Surrogate-model predictions

* Pt3Si(110) [C2/m] on Dy(0001) [P63/mmc]: ML-r2SCAN+rVV10 work of separation per unit area 4.31 J m-2
* K3As(0001) [P63/mmc] on NaNO3(0001) [R-3c]: ML-r2SCAN+rVV10 work of separation per unit area 0.51 J m-2
* Im-3m Mo(111) on P63mc MgTe(10-10): ML-r2SCAN+rVV10 (remark: this method failed a lab check: work of separation) work of separation per unit area 1.84 J m-2
* Im-3m Cr(110) on Cmcm MgTi2O5(001): ML-r2SCAN+rVV10 (remark: this method failed a lab check: work of separation) work of separation per unit area 2.64 J m-2
* R-3m Ba3As2O8(0001) on Pnma K2SO4(100): ML-r2SCAN+rVV10 work of separation per unit area 0.73 J m-2
* P21/c Pt5Se4(001) on P42/mnm MgF2(110): ML-r2SCAN+rVV10 (remark: this method failed a lab check: work of separation) work of separation per unit area 0.37 J m-2
* DyH2(111) [Fm-3m] on SrPd5(0001) [P6/mmm]: ML-r2SCAN+rVV10 work of separation per unit area 2.96 J m-2
* TaRu(101) [P4/mmm] on Pr2O2S(01-11) [P-3m1]: ML-r2SCAN+rVV10 (remark: this method failed a lab check: work of separation) work of separation per unit area 1.69 J m-2
* Ti5Te4(110) [I4/m] on WO3(001) [P4/nmm]: ML-r2SCAN+rVV10 (remark: this method failed a lab check: work of separation) work of separation per unit area 0.79 J m-2
* Sr(0001) [P63/mmc] on InN(10-10) [P63mc]: ML-r2SCAN+rVV10 (remark: this method failed a lab check: work of separation) work of separation per unit area 2.08 J m-2
* Au(110) [Fm-3m] on CuInSe2(101) [I-42d]: ML-r2SCAN+rVV10 (remark: this method failed a lab check: work of separation) work of separation per unit area 1.2 J m-2
* P63/mmc Pt2Si3(10-10) on Fd-3m HfMo2(100): ML-r2SCAN+rVV10 work of separation per unit area 4.58 J m-2